However they are worded, all statements below give machine-learned estimates of the named method's results, not calculations or measurements. Some random noise has been added.

The surrogate HSE06 number for the binding energy (neutral pair relative to its separate neutral parts, positive if bound) of the 1NN complex of substitutional Si on the P site with one N atom in an interstitial position in zinc-blende InP is about 1.5 eV.
Property: association energy (energy released on pairing, with all species neutral); system: an interstitial Ni atom and the P-on-As substitution in adjacent positions in the BAs (F-43m) lattice; surrogate HSE06 value: 0.6 eV.
At the surrogate HSE06 level, the pair binding energy (neutral charge states, negative if unbound) for a single Bi atom replacing As as a nearest neighbour of interstitial O in zinc-blende GaAs is 0.3 eV.
According to surrogate HSE06, the defect-defect binding energy for the 1NN complex of one Cl atom in place of a host S atom with a vacancy on the W sublattice in monolayer WS2 (remark: all defects neutral) equals about 1.85 eV.
Result for S substituting for O directly beside Ba substituting for Ge in quartz-type GeO2, surrogate HSE06 level, binding energy (separated minus paired, all defects neutral): about 2.2 eV.
For a system consisting of the nearest-neighbour configuration of the Se-on-N substitution and a single Bi atom replacing Al in wurtzite AlN, the surrogate HSE06 pairing energy (isolated neutral defects minus neutral pair, positive if bound) is -0.2 eV.
Surrogate HSE06 | a complex of a single H atom replacing Se and a single Zn adatom at nearest-neighbour separation in monolayer MoSe2 | pair binding strength (energy by which the neutral pair lies below its separate neutral constituents) | 2.1 eV
The surrogate HSE06 result for the neutral binding energy (referenced to the two isolated neutral defects, positive if pairing is favoured) of Mo at an interstitial site and C substituting for O in adjacent positions in the tetragonal SrTiO3 lattice is 4.37 eV.
The predicted neutral-state binding energy for a vacancy on the O sublattice next to Ni occupying one La site in La2O3 (P-3m1), using surrogate HSE06, is 1.33 eV.
